Estimates from a network trained on simulations for materials that may not exist (not simulated directly).

LiBaBeSi₂O₆F [P2₁2₁2₁] | ML-r2SCAN meta-GGA | electron effective mass for density of states calculations: 0.5 m₀
Ni8Pt2Sn [C2/m] | ML-r2SCAN meta-GGA | resistivity–mean free path product along the worst axis: 12 ×10⁻¹⁶ Ω m²